Machine-learning estimates, not calculations

The complex formed by I replacing O and Sc replacing Ge in α-quartz GeO2 was studied in ML-HSE06, where its complex binding energy (energy cost of separating the pair) for (I_{O}–Sc_{Ge}) (q = +2) formed from I_{O} (q = +1) + Sc_{Ge} (q = +1) equals 2.13 eV.

Within ML-predicted HSE06, B on Al's site next to Zn on La's site in rhombohedral LaAlO3 [R-3c] is found to have a complex binding energy (energy cost of separating the pair) for (B_{Al}–Zn_{La}) (q = +2) formed from B_{Al} (q = +1) + Zn_{La} (q = +1) of 0.57 eV.

The complex formed by Ag replacing Ga and Fe replacing Ga in monoclinic Ga2O3 was studied in ML-estimated HSE06, where its complex binding energy (energy cost of separating the pair) for neutral defects equals 0.24 eV.

Ga on C's site next to interstitial Be in C [Fd-3m] was studied in ML-HSE06, where its complex binding energy (energy cost of separating the pair) for Fermi energy at the conduction band edge equals 0.24 eV.

Within ML-estimated HSE06, the complex formed by F replacing O and P replacing O in monoclinic ZrHfO4 [Pc, #7] (ordered alloy) is found to have a complex binding energy (energy cost of separating the pair) for (F_{O}–P_{O}) (q = +2) formed from F_{O} (q = +1) + P_{O} (q = +1) of 0.15 eV.

The complex formed by As replacing N and S replacing N in wurtzite AlN was studied in ML-predicted HSE06, where its complex binding energy (energy cost of separating the pair) for Fermi energy at the conduction band edge equals 0.08 eV.

Within ML-HSE06, the complex formed by Ag replacing Si and Zn replacing Si in zircon (ZrSiO4) is found to have a complex binding energy (energy cost of separating the pair) for (Ag_{Si}–Zn_{Si}) (q = -4) formed from Ag_{Si} (q = -2) + Zn_{Si} (q = -2) of -0.82 eV.

Within estimated HSE06, the complex formed by F replacing O and a Co interstitial defect in monoclinic ZnGaInO4 [P2/m, #10] (ordered alloy) is found to have a complex binding energy (energy cost of separating the pair) for neutral defects of -0.25 eV.

The complex formed by F replacing S and a F interstitial defect in cubic ZnS was studied in ML-HSE06, where its complex binding energy (energy cost of separating the pair) for neutral defects equals 3.95 eV.

Within surrogate HSE06, the complex formed by Mg replacing Si and Zn replacing Si in α-quartz SiO2 is found to have a complex binding energy (energy cost of separating the pair) for (Mg_{Si}–Zn_{Si}) (q = 0) formed from Mg_{Si} (q = 0) + Zn_{Si} (q = 0) of 2.96 eV.

Within estimated HSE06, the complex formed by P replacing C and a vacant C site in 4H-SiC is found to have a complex binding energy (energy cost of separating the pair) for (P_{C}–Va_{C}) (q = 0) formed from P_{C} (q = +1) + Va_{C} (q = -1) of 1.39 eV.

Within ML-predicted HSE06, Ga on O's site next to N on O's site in alpha-Al2O3 [R-3c] is found to have a complex binding energy (energy cost of separating the pair) for (Ga_{O}–N_{O}) (q = +6) formed from Ga_{O} (q = +5) + N_{O} (q = +1) of 0.09 eV.